formula, method, remark, predicted Tauc gap [eV]
amorphous Si71P15Al14 oxynitride with 44% N, ML-r2SCAN with HSE06's shift, a learned potential made the glass; this method failed a lab check, 5.37
a-Ta20.4Zr9.6O70.1, ML-r2SCAN with HSE06's shift, a learned potential made the glass; this method failed a lab check, 4.72